Values estimated by a neural network for known or invented materials (not first-principles results).

Calculations on a largely disordered LaRe gate on amorphous alumina, interfacial oxygen 7 nm⁻² with ML-DFT (r2SCAN) (remark: a learned potential made the glass; this method failed a lab check) yield an effective work function of the metal on the dielectric of 3.00 eV.

With ML-r2SCAN+rVV10, we obtain for amorphous Ta80Lu17Zn3 oxide (remark: a learned potential made the glass) a material density of 7.86 g/cm3.